Properties predicted by machine learning for possibly hypothetical materials (not calculations)

crystal, method, remark, result
HfNi2Si2/Si(111) metal-semiconductor junction, ML-r²SCAN, -, specific interfacial energy 1.06 J m-2
glassy Si0.71Sr0.29O1.265N0.297, ML-HSE, a learned potential made the glass, predicted Eg (with band tails) 4.46 eV